Estimates, from a fitted model

# ML-estimated formation enthalpy [eV/atom]; ML-estimated characteristic Debye temperature [K]
AlFe$_{7}$, -0.08, 433
AgClH$_{2}$O, -0.8, 197
P$_{2}$S$_{5}$, -0.24, 210
ErLuO3 (Pnma), -3.9, 398
IrOs$_{3}$, -0.04, 451
EuNa$_{2}$S$_{2}$, -1.8, 290
Al$_{6}$Mg$_{3}$O$_{22}$Ta$_{4}$, -3.3, 547
Cu$_{3}$Mn$_{5}$, -0.01, 387
PrZr$_{2}$, -0.07, 201
Cu$_{3}$NPd$_{0.07}$Ni$_{0.105}$, 0.16, 309
BClO, -1.9, 243
Cd$_{2}$O, -0.73, 205
CaHgSe$_{2}$, -1.2, 185
CMo, -0.19, 756
VCo, -0.18, 415
LuSe$_{5}$, -0.8, 162